Estimates for ideal, clean interfaces

| Formula | Functional | Remark | W_sep [J/m2] |
|---|---|---|---|
| AlB2-type YSi2(10-11) with a fcc Pb(100) overlayer | ML-predicted r2SCAN+rVV10 | - | 1 |
| rutile IrO2(110) with a rhombohedral As(0001) overlayer | ML-predicted r2SCAN+rVV10 | - | 1.3 |
| Cd(0001)/Si-terminated W5Si3-type Mo5Si3(110) interface | ML-predicted r2SCAN+rVV10 | this method has passed no lab check, and failed one on pairs that react | 1.4 |
| cubic Ag2O(100) with an orthorhombic CaSc2O4(001) overlayer | ML-predicted r2SCAN+rVV10 | - | 1.6 |